# A fitted model's guesses for real and hypothetical materials

- CdSnO3 in Cmc21, (130) surface: ML-r²SCAN+rVV10 ionization potential (IP) 6.2 eV
- Y8Bi19B4RhO48 in R-3, no. 148, (07-72) surface: ML-r²SCAN+rVV10 ionization potential (IP) 4.4 eV
- manganese indium oxide MnIn3O6 in R-3, no. 148, (11-20) surface: ML-r²SCAN+U ionization potential (IP) 5.1 eV
- BaSr2MgSi2O8 in P-421c, no. 114, (0 0 1) surface: ML-r²SCAN+rVV10 ionization potential (IP) 4.4 eV
- In2Te2Se in Cc, no. 9, (1 0 0) surface: ML-r²SCAN+rVV10 ionization potential (IP) 5.6 eV
- ZnHgCd2S4 in I-42m, (102) surface: ML-r²SCAN+rVV10 ionization potential (IP) 6.2 eV
- Cd(AlF4)F in C2/c, no. 15, (1 1 0) surface: ML-r²SCAN ionization potential (IP) 9.5 eV
- sodium cadmium vanadium oxide NaCdVO4 in Pnnm, no. 58, (1 0 0) surface: ML-r²SCAN ionization potential (IP) 6.1 eV